Estimates from a network trained on simulations for possibly hypothetical materials

Q: What does ML-r²SCAN with HSE06 band edges give for Vac(V) in monoclinic Mg2V2O7 (space group No. 14) (remark: further charges may be stable)?
A: The (0/-1) level relative to the valence band maximum is 3.06 eV.

Q: What does ML-r²SCAN+U give for rhombohedral Ni2MnGeO6 (space group No. 148) (T = 300 K)?
A: The κ_lat without phonon-isotope scattering is 19.7 W m-1 K-1.

Q: What does ML-r²SCAN+rVV10 give for 2L-ZrTeS4 (remark: this method failed a lab check)?
A: The work of separation W_sep is 0.254 J/m2.

Q: What does ML-r²SCAN+rVV10 give for cubic CsAu (110) on rhombohedral InGaZnO4 (11-20) (remark: this method failed a lab check)?
A: The W_sep is 0.89 J/m2.

Q: What does ML-r²SCAN+rVV10 give for tetragonal YSi2 (001) on D03 Fe3Al (100) (remark: this method failed a lab check)?
A: The W_sep is 4.27 J/m2.

Task: estimate the ML-r²SCAN with HSE06 band edges result for V(Hg) in monoclinic Ag2HgGeO4 (space group No. 15) (growth conditions most conducive to defect formation) (remark: further charges may be stable).
Answer: formation energy (EF = Eg/2) 2.59 eV

Task: estimate the ML-HSE06 with spin-orbit coupling where it matters, over all directions result for monoclinic AuRhS2 (space group No. 13).
Answer: electron effective mass 0.33 m_e

Q: What does ML-r²SCAN+rVV10 give for Sr(001) on Nb2C(01−12) (anti-CdI2 structure) (remark: this method failed a lab check)?
A: The W_sep is 1.66 J/m2.